Machine-learning estimates, not calculations

- beta-Si3N4 (space group P63/m, No. 176), Na-Al pair (Na_Si–Al_Si): ML-HSE06 (remark: shallow levels aren't counted) (-2/-3) thermodynamic transition level above the valence band edge 2.61 eV
- A-La2O3, vacancy-S pair (v_La–S_O): ML-HSE06 (remark: shallow levels aren't counted) (+1/-1) thermodynamic transition level above the valence band edge 2.6 eV